Estimated by a model fitted to DFT

surrogate r2SCAN predicts that W_Y–V_Y pair carrying total charge -2 in YOF (R-3m) (rhombohedral) has a migration enthalpy of 3.32 eV.

surrogate r2SCAN gives mobile interstitial Si with charge +4 in ZnS (zinc-blende) a migration barrier of 1.92 eV.

surrogate r2SCAN gives Se(i)(0) in GaP (zinc-blende) a hopping barrier for long-range diffusion of 0.99 eV.

estimated r2SCAN predicts that diffusing As interstitials carrying total charge +1 in Al2O3 (corundum) has a long-range migration barrier of 2.18 eV.

ML-predicted r2SCAN gives the Pd interstitial [0] in BeO (P63mc) (wurtzite) an activation energy for migration of 0.76 eV.

surrogate r2SCAN gives Ag(Pt) diffusing via V(Pt) in Pt (Fm-3m) (fcc) a migration barrier of 1.47 eV.

ML-r2SCAN gives the 0 state of Ta_C–V_C pair in SiC (F-43m) (3C) a migration enthalpy of 4.69 eV.

ML-predicted r2SCAN gives the +3 state of O-site F with an adjacent O vacancy in TiO2 (anatase) a migration barrier of 1.31 eV.

estimated r2SCAN gives vacancy-mediated Ca_Zr (V_Zr partner) [-6] in ZrO2 (P21/c) (monoclinic) a rate-limiting migration barrier of 2.49 eV.

ML-estimated r2SCAN predicts that Ba_B + V_B complex carrying total charge +2 in BAs (F-43m) (zinc-blende) has an energy barrier for diffusion (excluding formation) of 3.81 eV.

ML-predicted r2SCAN gives P substituting O and migrating via a O vacancy in the -1 charge state in polar orthorhombic HfO2 a kinetic barrier to long-range diffusion of 3.05 eV.

surrogate HSE06 predicts that the interstitial As atom with charge +2 in ZnSe (F-43m) (zinc-blende) has an energy barrier for diffusion (excluding formation) of 0.74 eV.

surrogate r2SCAN gives Ti-site Au with an adjacent Ti vacancy in C54 TiSi2 a kinetic barrier to long-range diffusion of 4.55 eV.

ML-estimated r2SCAN gives C interstitial in charge state -2 in CdTe (F-43m) (zinc-blende) a long-range migration barrier of 0.91 eV.

ML-HSE06 gives migration of interstitial strontium in GaSb (F-43m) (zinc-blende, charge +2) a rate-limiting migration barrier of 1.36 eV.

ML-predicted r2SCAN predicts that vacancy-assisted Nb on Y sites (with V_Y) [-3] in Y2O3 (bixbyite) has a kinetic barrier to long-range diffusion of 2.99 eV.

ML-HSE06 predicts that Cu migration by the interstitial mechanism in BN (P63/mmc) (hexagonal, charge +2) has an energy barrier for diffusion (excluding formation) of 0.31 eV.

surrogate r2SCAN predicts that vacancy-mediated iron diffusion in GeO2 (P42/mnm) (rutile, on Ge's site, paired with a vacancy of Ge, charge 0) has a kinetic barrier to long-range diffusion of 3.12 eV.

ML-predicted HSE06 predicts that interstitial Ru diffusion in ZnTe (F-43m) (zinc-blende, charge +4) has a migration enthalpy of 1.49 eV.

ML-estimated r2SCAN gives Zn migration by the vacancy mechanism in ZrN (Fm-3m) (rock-salt, on Zr's site, paired with a vacancy of Zr) a diffusion barrier of 3.39 eV.

ML-predicted r2SCAN predicts that Cr_Co with a neighbouring V_Co in hcp Co has a kinetic barrier to long-range diffusion of 0.77 eV.

ML-predicted r2SCAN predicts that the Mo_Au–V_Au complex in Au (Fm-3m) (fcc) has a migration barrier of 1.12 eV.

estimated r2SCAN predicts that Pd in interstitial configuration in the +1 charge state in InP (zinc-blende) has a migration enthalpy of 0.46 eV.

ML-r2SCAN predicts that Nb in interstitial configuration, q = +2 in HfSiO4 (zircon-type) has a migration energy of 0.53 eV.

ML-estimated HSE06 predicts that interstitially diffusing Sn [+2] in WSe2 (bulk 2H) has an activation energy for migration of 1.61 eV.

ML-HSE06 predicts that interstitial S in the 0 charge state in AlAs (zinc-blende) has a migration energy of 1.18 eV.

ML-predicted r2SCAN predicts that Mo_int with charge +1 in SnO (P4/nmm) (tetragonal) has a rate-limiting migration barrier of 0.95 eV.

surrogate r2SCAN gives P atom at an interstitial site in charge state +1 in Ge (diamond-cubic) a migration barrier of 0.47 eV.

ML-estimated r2SCAN predicts that the Si_As-V_As pair in the -2 charge state in GaAs (zinc-blende) has a diffusion barrier of 2.58 eV.

estimated r2SCAN gives vacancy-mediated vanadium diffusion on the iridium sublattice in fcc iridium (Fm-3m, #225) a migration barrier of 2.29 eV.

ML-predicted r2SCAN predicts that the Te_Ni-V_Ni pair in NiSi (Pnma) (orthorhombic) has a hopping barrier for long-range diffusion of 2.47 eV.

ML-estimated r2SCAN predicts that interstitial P with charge 0 in SiO2 (α-quartz) has a migration barrier of 0.99 eV.